the Pm-3m VRh3(111)/Fd-3m MgCu2(111) interface was studied in ML-r²SCAN+rVV10, where its contact potential difference V_CPD equals 0.74 eV. Within ML-r²SCAN+rVV10, the Pm-3m LaB6(111)/C2/m NbSb2(10-1) interface is found to have a contact potential difference V_CPD of -1.00 eV. P42/mnm CoGa3(111) on P63/mmc Ru(0001) was studied in ML-r²SCAN+rVV10, where its contact potential difference V_CPD equals -0.55 eV. the Pnnm CuSe2(101)/Pnma Pt2Ge3(100) interface was studied in ML-r²SCAN+rVV10, where its contact potential difference V_CPD equals 0.54 eV. Within ML-r²SCAN+rVV10, the P63/mmc Be(0001)/P4/mbm Mo3B2(100) interface, coincidence cell 2 is found to have a contact potential difference V_CPD of 1.09 eV. Fm-3m Ag(111) on P63/mmc Pm(0001) was studied in ML-r²SCAN+rVV10, where its contact potential difference V_CPD equals 1.13 eV. Within ML-r²SCAN+rVV10, P6/mmm CoSn(10-10) on Cmcm TaB(010) is found to have a contact potential difference V_CPD of -0.08 eV. Within ML-r²SCAN+rVV10, the P213 RhSi(100)/Pm-3m Sr3SnO(110) interface, coincidence cell 2 is found to have a contact potential difference V_CPD of 2.57 eV.